Within ML-r2SCAN+rVV10, Zr6Al6C9Sb2 (space group R-3m) is found to have a bulk elastic modulus of 153 GPa.

Within ML-r2SCAN, BeAgLiSiS$_4$ (space group Pc) is found to have a bulk elastic modulus of 62 GPa.

YAg$_{18}$Te$_3$Pd$_2$ (space group P$\bar{1}$) was studied in ML-r2SCAN, where its bulk elastic modulus equals 80 GPa.

Y$_7$Ni$_7$P$_8$PtO (space group P6$_3$/mmc) was studied in ML-r2SCAN+rVV10, where its bulk elastic modulus equals 143 GPa.

Within ML-r2SCAN, Hg$_5$Cu$_7$Zr (space group Imm2) is found to have a bulk elastic modulus of 111 GPa.

Within ML-r2SCAN, RuZr$_3$Sc$_3$Te$_2$ (space group P$\bar{6}$2m) is found to have a bulk elastic modulus of 95 GPa.

Ta4Mn3Co (space group Pmmm) was studied in ML-r2SCAN, where its bulk elastic modulus equals 244 GPa.

TaZr$_{17}$Zn$_{17}$N$_{36}$ (space group Cm) was studied in ML-r2SCAN, where its bulk elastic modulus equals 186 GPa.

Cu$_2$DyP$_2$ (space group I4/mmm) was studied in ML-r2SCAN, where its bulk elastic modulus equals 124 GPa.

OsReNb$_3$ (space group R$\bar{3}$m) was studied in ML-r2SCAN, where its bulk elastic modulus equals 262 GPa.

Within ML-r2SCAN, Ca6GaB2Br3N6 (space group P-1) is found to have a bulk elastic modulus of 57 GPa.

Within ML-r2SCAN+rVV10, Al$_5$LiO$_2$N$_4$ (space group I$\bar{4}$m2) is found to have a bulk elastic modulus of 171 GPa.